# Predictions of a model fitted to DFT for possibly hypothetical materials (not first-principles results)

Formula	Symmetry	Method	Result
trigonal Cs₂Ce(VO₄)₂	P3̄m1, No. 164	ML-r²SCAN	mean atomic volume 20.1 Å³ per atom
rhombohedral ZnCO₃(101̄4) with a cubic Nb(100) overlayer	-	ML-r²SCAN+rVV10	interface dipole Δ -0.63 eV
tetragonal Ca₄SnS₅	I4/mmm, No. 139	ML-r²SCAN	single-crystal elastic constant C44 24.9 GPa
rhombohedral Hf₂BiAs	R3m, No. 160	ML-r²SCAN	bandgap calculated with spin–orbit coupling (SOC) 0.00 eV